Ca5Zn4Ga (P4/mmm, #123); ML-DFT-r2SCAN; Poisson ratio 0.226
TaV5 (Cmmm, #65); ML-DFT-r2SCAN; Poisson ratio 0.343
Lu4Co7Si6 (P21, #4); ML-DFT-r2SCAN; Poisson ratio 0.228
C19H12CoN4O4 (Cc, #9); ML-r²SCAN+rVV10; Poisson ratio 0.337
Sc11Co4In9 (Cmmm, #65); ML-DFT-r2SCAN; Poisson ratio 0.246
CaY2Si2 (P4/nmm, #129); ML-DFT-r2SCAN; Poisson ratio 0.235
Na2ScAlS4 (P42/mcm, #132); ML-DFT-r2SCAN; Poisson ratio 0.270
Zr2TiGeMo (P4/mmm, #123); ML-DFT-r2SCAN; Poisson ratio 0.316
Ca2Mg22AlAg2 (R3m, #160); ML-DFT-r2SCAN; Poisson ratio 0.251
TiMnRu2 (Fm-3m, #225); ML-DFT-r2SCAN; Poisson ratio 0.282
C22H30MnO4 (P-1, #2); ML-r²SCAN+rVV10; Poisson ratio 0.293
TiCrSi4 (P4/mmm, #123); ML-DFT-r2SCAN; Poisson ratio 0.178
LaCo2PB (R-3m, #166); ML-DFT-r2SCAN; Poisson ratio 0.286
CrZn2Ga (P4/mmm, #123); ML-DFT-r2SCAN; Poisson ratio 0.235
BaSrPd4In2 (P-6m2); ML-DFT-r2SCAN; Poisson ratio 0.310
K2ZnMn3O8 (P213, #198); ML-r²SCAN+U; Poisson ratio 0.288
Zr4CuPt (P4/mmm, #123); ML-DFT-r2SCAN; Poisson ratio 0.333
PbAl2(PO4)2F2 (P212121, #19); ML-DFT-r2SCAN; Poisson ratio 0.249
ScTaIr2Ga2 (C2, #5); ML-DFT-r2SCAN; Poisson ratio 0.324
Ca3Zn7Ga9Cu4 (I4/mmm, #139); ML-DFT-r2SCAN; Poisson ratio 0.276
Mg2Ag3Au3 (Pmmm, #47); ML-DFT-r2SCAN; Poisson ratio 0.374
Na2BaMo2O8 (R-3m, #166); ML-DFT-r2SCAN; Poisson ratio 0.325
TiTa2Nb3 (C2/m, #12); ML-DFT-r2SCAN; Poisson ratio 0.398
Ca2Co(SeO3)3 (P-1); ML-r²SCAN+U; Poisson ratio 0.293
Ba4Hg8Ge3Te15 (P1, #1); ML-r²SCAN+rVV10; Poisson ratio 0.295
GaVPt2 (P4/mmm, #123); ML-DFT-r2SCAN; Poisson ratio 0.306
AlZn3Si8Pd8 (C2/c); ML-DFT-r2SCAN; Poisson ratio 0.354
La2Ni4PdSb3 (P-4m2, #115); ML-DFT-r2SCAN; Poisson ratio 0.360
La3Mg2Zn2As4 (Immm, #71); ML-DFT-r2SCAN; Poisson ratio 0.260
TaNiZn (Pmma); ML-DFT-r2SCAN; Poisson ratio 0.322
CsPrTe2As2Se3 (R-3m); ML-r²SCAN+rVV10; Poisson ratio 0.255
KTi2Se3 (P63/mmc); ML-r²SCAN+rVV10; Poisson ratio 0.248